README: all listed values are machine-learned estimates of what the stated method would give and should not be cited as calculations or measurements. Some random noise has been added.

In the case of Rh(001) bonded to PdCoO2(01-12) (delafossite structure) with a sheet density of 1.2e15 S atoms per cm² in between (remark: not checked against measurements), the relaxed work of separation from surrogate r2SCAN is 0.6 J/m2.
As for the first-neighbour pair formed by one Au atom in an interstitial position and one Sb atom in place of a host O atom in hexagonal La2O3, the defect-pair binding energy (all species neutral, positive for attraction) with surrogate HSE06 comes out at 0.99 eV.
Result for substitutional Cd on the Zn site with a vacancy left by a missing O atom as its nearest neighbour in InGaZnO4, surrogate HSE06 level, pair binding energy (energy of the isolated neutral defects minus that of the neutral pair): about 0.28 eV.
The surrogate r2SCAN+rVV10 value of the relaxed interfacial work of separation for LaScO3(010) (orthorhombic perovskite structure) coated with Mo(110), with 9.2e14 atoms/cm² of N at the boundary (remark: this method failed a lab check: a work of adhesion's change between two substrates) is 1.1 J/m2.
The surrogate HSE06 prediction for the neutral complex binding energy of polar orthorhombic HfO2 with substitutional B on the Hf site sitting right next to Re occupying one Hf site is 1.5 eV.
The surrogate r2SCAN prediction for the bulk-to-interface segregation energy of C at an interstitial site at the interface that Si(110) forms with LaIr2 (remark: an idealized interface) is about -2.28 eV.
This section concerns a single W vacancy and the Mn interstitial side by side in bulk 2H-WSe2, whose pair binding energy (energy of the isolated neutral defects minus that of the neutral pair) in surrogate HSE06 is 3.9 eV.
